Predictions of a model fitted to DFT for materials that may not exist:

Mg2Ge3O8 (space group C2/m) by ML-r²SCAN+U => m<sub>h</sub> 3.8 m₀
BaLa<sub>4</sub>NiS<sub>4</sub> (space group Cmcm) by ML-DFT-r2SCAN => K<sub>0</sub> 66 GPa